Approximate values: calculated results with some random noise added.

In the case of a lithium–gallium defect pair (Li_Al–Ga_Al) in wurtzite aluminium nitride (P63mc), the E_bind for Fermi level at the valence band maximum (energy cost of separating the pair) from approximate HSE06 hybrid DFT is -0.39 eV.
With exchange and correlation described by approximate HSE06 hybrid DFT, the E_bind for (C_N–F_N)[+] from C_N[−] + F_N[2+] (energy cost of separating the pair) for a fluorine–carbon defect pair (F_N–C_N) in hexagonal gallium(III) nitride is about 1.29 eV.
For the E_bind for Fermi level at the valence band maximum (energy cost of separating the pair) of a silicon–magnesium defect pair (Si_Al–Mg_Al) in sapphire (aluminium oxide), approximate HSE06 hybrid DFT yields -0.05 eV.
If approximate r2SCAN meta-GGA is used for a chlorine–tin defect pair (Cl_i–Sn_Si) in diamond cubic elemental silicon (Fd-3m) (remark: Sn_Si–Cl_i(+1) is lower with its parts further apart), the resulting E_bind for (Sn_Si–Cl_i)[+] from Sn_Si[0] + Cl_i[+] (energy cost of separating the pair) is about -0.07 eV.
The approximate HSE06 hybrid DFT number for the E_bind for Fermi level at the conduction band minimum (energy cost of separating the pair) of P on In's site next to Si on In's site in zinc-blende InP (F-43m) is about 0.44 eV.
In approximate HSE06 hybrid DFT, the E_bind for Fermi level in the middle of the gap (energy cost of separating the pair) associated with Ge on Si's site next to a vacancy of Si in beta-Si3N4 (P63/m) (remark: Ge_Si–v_Si can rearrange into a lower defect; v_Si can rearrange into a lower defect) is 0.45 eV.
Q: What is the approximate HSE06 hybrid DFT E_bind for Fermi level at the host's own trapped hole's level (energy cost of separating the pair) for a carbon–aluminum defect pair (C_O–Al_Hf) in HfZrO4 (hafnium zirconate) (Pc, ordered alloy phase) (remark: the host may rearrange around Al_Hf–C_O(+5); Al_Hf–C_O(+5) may not be converged; the host may rearrange around Al_Hf(+1); the host may rearrange around C_O(+6); C_O(+6) may not be converged)? A: 2.43 eV.
The approximate HSE06 hybrid DFT number for the E_bind for (Y_Al–Zr_Al)[+] from Y_Al[0] + Zr_Al[+] (energy cost of separating the pair) of a zirconium–yttrium defect pair (Zr_Al–Y_Al) in wurtzite aluminium nitride (P63mc) is 0.21 eV.
Approximate HSE06 hybrid DFT predicts the E_bind for (Zn_Ga–v_Ga)[0] from Zn_Ga[−] + v_Ga[0] + h⁺ (energy cost of separating the pair) for a vacancy–zinc defect pair (v_Ga–Zn_Ga) in 3C-gallium(III) phosphide (remark: Zn_Ga–v_Ga(0) can rearrange into a lower defect; the host may rearrange around Zn_Ga–v_Ga(0); Zn_Ga–v_Ga can rearrange into a lower defect; v_Ga can rearrange into a lower defect) to be 0.88 eV.
For a barium–barium defect pair (Ba_Hf–Ba_Hf) in baddeleyite-type hafnium dioxide (remark: a lower state of Ba_Hf–Ba_Hf(+1) may be missing; the host may rearrange around Ba_Hf(+1); a lower state of Ba_Hf(+1) may be missing; the host may rearrange around Ba_Hf(0)), the E_bind for (Ba_Hf–Ba_Hf)[+] from Ba_Hf[0] + Ba_Hf[+] (energy cost of separating the pair) at the approximate HSE06 hybrid DFT level of theory is 2.08 eV.
The E_bind for Fermi level at the conduction band minimum (energy cost of separating the pair) obtained with approximate HSE06 hybrid DFT for a hydrogen–hydrogen defect pair (H_i–H_i) in zinc-blende ZnTe is 0.64 eV.
The predicted E_bind for (Al_Si–v_C)[0] from Al_Si[−] + v_C[+] (energy cost of separating the pair) for a vacancy–aluminum defect pair (v_C–Al_Si) in 3C-carborundum, using approximate r2SCAN meta-GGA, is about 1.04 eV.
[approximate r2SCAN meta-GGA] The E_bind for (Zr_Hf–v_O)[0] from Zr_Hf[0] + v_O[0] (energy cost of separating the pair) for a vacancy–zirconium defect pair (v_O–Zr_Hf) in monoclinic hafnium dioxide is about 0.2 eV.
Entry for a fluorine–arsenic defect pair (F_i–As_Si) in diamond cubic elemental silicon: approximate HSE06 hybrid DFT E_bind for (As_Si–F_i)[2+] from As_Si[+] + F_i[+] (energy cost of separating the pair) = -0.49 eV.
Estimated E_bind for (Cl_O–Si_Zr)[−] from Cl_O[+] + Si_Zr[2−] (energy cost of separating the pair) for a silicon–chlorine defect pair (Si_Zr–Cl_O) in monoclinic zirconium oxide (P21/c) (remark: some electrons of Si_Zr(-2) may be the host's own) (approximate HSE06 hybrid DFT): about 1.04 eV.
Here the E_bind for (F_O–Mg_Ga)[+] from F_O[+] + Mg_Ga[0] (energy cost of separating the pair) for a magnesium–fluorine defect pair (Mg_Ga–F_O) in monoclinic gallia is given by approximate PBE0 as 0.08 eV.
